Surrogate-model predictions

With ML-estimated r2SCAN+rVV10, we obtain for P63/mmc Ti2AlN(0001) on Cmcm Hf3AlN(001) a work of separation of 3.94 J/m².